{"compound": "monoclinic Fe1 Ga4 O8 Pb1", "space_group": "Cm, #8", "method": "ML-r2SCAN+U", "hole effective mass m_p* [m0]": 23.3}
{"compound": "Te6PdSe2Cl2", "space_group": "Pbca", "method": "ML-r2SCAN+rVV10", "hole effective mass m_p* [m0]": 1.15}
{"compound": "Ba4LiSm2SbO10", "space_group": "Pc", "method": "ML-r2SCAN meta-GGA", "hole effective mass m_p* [m0]": 4.7}
{"compound": "orthorhombic Cl6 Lu1 Y1", "space_group": "Fdd2, #43", "method": "ML-r2SCAN+rVV10", "hole effective mass m_p* [m0]": 2.87}
{"compound": "monoclinic ordered Sb2Te0.5Se2.5", "space_group": "Cm, #8", "method": "ML-r2SCAN+rVV10", "hole effective mass m_p* [m0]": 0.284}
{"compound": "monoclinic K1 S3 Ta1", "space_group": "P2_1/m, #11", "method": "ML-r2SCAN+rVV10", "hole effective mass m_p* [m0]": 0.90}
{"compound": "MgVI4", "space_group": "P2/m", "method": "ML-r2SCAN+U+rVV10", "hole effective mass m_p* [m0]": 4.6}
{"compound": "Zn3CoO4", "space_group": "P2/m", "method": "ML-r2SCAN meta-GGA", "hole effective mass m_p* [m0]": 3.03}